Values estimated by a neural network for known or invented materials (not simulated directly)

crystal  symmetry  case  method  remark  result
Rb2Li2SeS  P-3m1  -  ML-DFT (r2SCAN)  -  electronic dielectric constant 3.64
GaAl2Sb3  Cc  In on Sb's site, in the growth that favours it most  ML-r²SCAN+rVV10 with HSE06 band edges  further charges may be stable  formation energy with the Fermi level at midgap 1.52 eV
cubic ScC3O(221)  Pm-3m  -  ML-DFT (r2SCAN)  -  work function Φ 3.92 eV
non-crystalline silicon titanium phosphorus hafnium oxide (Ti/(Si+Ti+P+Hf) = 0.21, P/(Si+Ti+P+Hf) = 0.15, Hf/(Si+Ti+P+Hf) = 0.11)  -  -  ML-r²SCAN+rVV10  a learned potential made the glass  energy of formation ΔEf -3.02 eV/atom
Si0.25Ge0.6875Sn0.0625/Si on Ge(001)  -  -  ML-HSE06 + SOC  this method failed a lab check  conduction-band offset (Si minus Si0.25Ge0.6875Sn0.0625) -0.78 eV
BaAl2Se4  Fddd  (112) surface  an ML model of the study of adsorption in HSE06 (starting from r²SCAN's structures)  -  HSE06-calculated sulfur adsorption energy ΔE_S 0.23 eV
TaNb12Bi3  Pmmm  -  ML-DFT (r2SCAN)  -  estimated energy gap 0.00 eV
Bi(0001)/Sr-terminated orthorhombic perovskite-type SrHfO3(010) interface  -  -  ML-r²SCAN+rVV10 with HSE06 band edges  -  n-type Schottky barrier height 3.57 eV
Ge0.875Sn0.125/Si0.0625Ge0.84375Sn0.09375 on Si0.875Sn0.125(001)  -  -  ML-HSE06 + SOC  this method failed a lab check  valence-band offset (Ge0.875Sn0.125 minus Si0.0625Ge0.84375Sn0.09375) 0.11 eV
monoclinic CrV3SrP2O14  C2/m  -  ML-r²SCAN+U  -  mh* 8.4 m_0
rhombohedral LuRbPo2  R-3m  -  ML-r²SCAN+rVV10  -  average lattice thermal conductivity κL at 300 K without isotope scattering (Boltzmann transport equation, r2SCAN) 2.07 W/m-K
AgGaP2S6  Pbca  P on S's site  ML-r²SCAN+rVV10 with HSE06 band edges  further charges may be stable  (-1/0) charge transition level above the VBM 1.43 eV
MnCu5Al6  Immm  -  ML-DFT (r2SCAN)  -  free-carrier plasma frequency 4.93 eV
monoclinic Ru2Bi5O12(31-1)  C2/m  from the bulk band edges  ML-DFT (r2SCAN)  -  IP 4.82 eV
Li3InV2O8  P1  -  ML-DFT (r2SCAN)  -  mh* 6.0 m_0
cubic RhFe3N(110)  Pm-3m  -  ML-DFT (r2SCAN)  -  work function Φ 3.94 eV
monoclinic SnGaSc2  P21/m  -  ML-DFT (r2SCAN)  -  free-carrier plasma frequency 3.44 eV
cubic copper vanadium telluride  P-43m  interstitial H atom  ML-r²SCAN+rVV10 with HSE06 band edges  further charges may be stable  (0/+1) charge transition level above the VBM 0.37 eV
Mg6Ga5Ni15Sn4  R-3m  -  ML-DFT (r2SCAN)  -  shear modulus 53 GPa
tetragonal Al4GeSb2Se  I-4  temperature: 300  ML-DFT (r2SCAN)  -  average lattice thermal conductivity κL at 300 K without isotope scattering (Boltzmann transport equation, r2SCAN) 23.2 W/m-K
largely disordered Pt3Sr/a-SiO2 interface  -  -  ML-DFT (r2SCAN)  a learned potential made the glass  work of adhesion Wad for rigid separation 1.74 J m-2
AgNbO3/KNbO3 on BaSnO3(001)  -  -  an ML model of a dielectric-dependent hybrid + SOC  this method failed a lab check  valence-band offset (AgNbO3 minus KNbO3) 0.41 eV
trigonal Na2Ge4O7  P-3m1  -  ML-DFT (r2SCAN)  -  mh* 2.13 m_0
triclinic V5Au(122)  P-1  -  ML-DFT (r2SCAN)  -  work function Φ 4.37 eV